Estimated by a model fitted to DFT

- CuAu(101) on HfO2(100) (polar orthorhombic hafnia structure): ML-estimated r2SCAN+rVV10 (remark: this method failed a lab check: a work of adhesion's change between two substrates) work of interfacial separation per unit area 0.9 J m⁻²
- P63/mmc NiAs(10-10) on Fm-3m Co2FeAl(111): ML-estimated r2SCAN+rVV10 interface separation energy 3.34 J m⁻²
- hexagonal CrSb (0001) grown on rhombohedral Ga2O3 (0001): ML-estimated r2SCAN+rVV10 (remark: this method failed a lab check: work of separation) interface separation energy 1.54 J m⁻²
- P63/mmc Ti2InN(0001) on Pnma PtSi(100): ML-estimated r2SCAN+rVV10 interface separation energy 4.5 J m⁻²
- tetragonal NbP (001) grown on δ-NbN (100): ML-estimated r2SCAN+rVV10 interface separation energy 2.94 J m⁻²
- rhombohedral Ba2BiSbO6 (01-12) grown on cubic InAs (100): ML-estimated r2SCAN+rVV10 interface separation energy 1.02 J m⁻²
- 1T-PtTe2 (0001) grown on pyrochlore Bi2Ru2O7 (111): ML-estimated r2SCAN+rVV10 interface separation energy 0.67 J m⁻²
- CsCl-type HoHg (110) grown on cubic TaN (100): ML-estimated r2SCAN+rVV10 interface separation energy 2.25 J m⁻²
- Fm-3m DyH2(110) on I-43d Bi4Si3O12(110): ML-estimated r2SCAN+rVV10 (remark: this method failed a lab check: work of separation) interface separation energy 1.95 J m⁻²
- MoSi2-type TaNi2 (001) grown on marcasite-type CuSe2 (001): ML-estimated r2SCAN+rVV10 interface separation energy 3.13 J m⁻²
- cubic Dy2O3 (110) grown on cubic Gd2O3 (110): ML-estimated r2SCAN+rVV10 interface separation energy 2.59 J m⁻²
- rhombohedral GaF3 (0001) grown on trigonal CaCd2Sb2 (10-11): ML-estimated r2SCAN+rVV10 interface separation energy 1.44 J m⁻²
- trigonal Ta2C (01-11) grown on tetragonal Y2BiO2 (101): ML-estimated r2SCAN+rVV10 interface separation energy 1.62 J m⁻²
- Au(111) on Zr-ended CaZrO3(010) (orthorhombic perovskite structure): ML-estimated r2SCAN+rVV10 (remark: this method failed a lab check: a work of adhesion's change between two substrates) work of interfacial separation per unit area 1 J m⁻²
- CsCl-type LiTl (100) grown on orthorhombic Sr3GeO (010): ML-estimated r2SCAN+rVV10 (remark: this method failed a lab check: work of separation) interface separation energy 0.92 J m⁻²
- trigonal CaZn2P2 (0001) grown on cubic BAs (111)A: ML-estimated r2SCAN+rVV10 interface separation energy 0.55 J m⁻²